Output of a DFT surrogate for materials that may not exist (not calculations).

Q: What does ML-r2SCAN+rVV10 give for orthorhombic SrSn (111) on rhombohedral GaBO3 (10-14)?
A: The closest atomic contact across the interface is 2.42 angstrom.

Task: estimate the ML-r2SCAN+rVV10 result for cubic BP (110) on tetragonal Ba3In2O6 (001).
Answer: closest atomic contact across the interface 1.53 angstrom